These calculated values have been blurred a little, so none is exact

* baddeleyite-type HfO2, nearest-neighbor S_O–C_O pair: approximate DFT-HSE06 (remark: a level of C_O–S_O may be missing) binding energy of the complex for E_F = E_v + E_g/2 (energy released on pairing) 1.8 eV
* diamond-cubic Ge (Fd-3m), nearest-neighbor F_i–N_Ge pair: approximate DFT-HSE06 binding energy of the complex for p-type limit, E_F = E_v (energy released on pairing) 1.04 eV